Machine-learning estimates, not calculations

Task: estimate the estimated r2SCAN+rVV10 result for LaNi$_2$(111) on titanium(10-10).
Answer: W$_{sep}$ 3.12 J/m^2

Task: estimate the estimated r2SCAN+rVV10 result for hexagonal gallium nitride (10-10) on germanium difluoride (101).
Answer: W$_{sep}$ 1.24 J/m^2